Machine-learning estimates, not calculations

At the ML-r2SCAN+rVV10 level, NaTl-type LiGa (111)/CsCl-type PrHg (110) shows a work of interfacial separation of 1.31 J m⁻².
According to ML-r2SCAN+rVV10, fcc Pt (111)/rhombohedral RbNdSe₂ (101̄4) (remark: this method failed a lab check: work of separation) has a work of interfacial separation of 1.43 J m⁻².